Surrogate-model predictions

compound, theory, remark, result
C49 ZrSi₂ (001) on monoclinic TaSb₂ (101̄), ML-predicted r2SCAN+rVV10, -, work of interfacial separation 1.18 J m⁻²
I4/m Zr5Te4(110) on I4/mcm CuAl2(101), ML-predicted r2SCAN+rVV10, -, work of interfacial separation 1.11 J m⁻²
rhombohedral double perovskite Ba₂BiSbO₆ (0001) on rhombohedral Al₄C₃ (0001), ML-predicted r2SCAN+rVV10, -, work of interfacial separation 0.73 J m⁻²
Ibam V6Si5(011) on R-3m NaInS2(10-14), ML-predicted r2SCAN+rVV10, this method failed a lab check: work of separation, work of interfacial separation 1.27 J m⁻²
hexagonal Ho (101̄1) on tetragonal NbP (001), ML-predicted r2SCAN+rVV10, -, work of interfacial separation 3.65 J m⁻²
CoAl(110) on N-ended Ta2N(−12−11) (ε-Fe2N structure), ML-predicted r2SCAN+rVV10, "this method has passed no lab check, and failed one on pairs that react", work of separation (WoS) 3.6 J m⁻²
CsCl-type TiTc (110) on cubic Mg₂Ge (110), ML-predicted r2SCAN+rVV10, this method failed a lab check: work of separation, work of interfacial separation 3.09 J m⁻²
cubic RbI (110) on orthorhombic K₂PtS₂ (001), ML-predicted r2SCAN+rVV10, -, work of interfacial separation 0.44 J m⁻²
Fm-3m LaMg3(110) on Cmc21 Rb2S3(010), ML-predicted r2SCAN+rVV10, this method failed a lab check: work of separation, work of interfacial separation 2.4 J m⁻²
orthorhombic Zr₃AlN (001) on rhombohedral CaSnF₆ (011̄2), ML-predicted r2SCAN+rVV10, this method failed a lab check: work of separation, work of interfacial separation 3.38 J m⁻²
Pnma Cr3C2(001) on Cmc21 MoP2(111), ML-predicted r2SCAN+rVV10, -, work of interfacial separation 3.83 J m⁻²
AgMg (110) in contact with LaOCl (001) (matlockite type), ML-predicted r2SCAN+rVV10, this method failed a lab check: a work of adhesion's change between two substrates, work of separation (WoS) 0.34 J m⁻²
hexagonal Ta₄AlC₃ (0001) on tetragonal Pt₃Ge (211), ML-predicted r2SCAN+rVV10, -, work of interfacial separation 4.98 J m⁻²
tetragonal Nb₃Si₂ (100) on cubic Co₂MnSi (111), ML-predicted r2SCAN+rVV10, -, work of interfacial separation 4.7 J m⁻²
Fe (110) in contact with MoSi₂ (001) (molybdenum disilicide type), ML-predicted r2SCAN+rVV10, "this method has passed no lab check, and failed one on pairs that react", work of separation (WoS) 4.27 J m⁻²
full-Heusler Co₂FeAl (110) on face-centered cubic Pt (100), ML-predicted r2SCAN+rVV10, -, work of interfacial separation 4.83 J m⁻²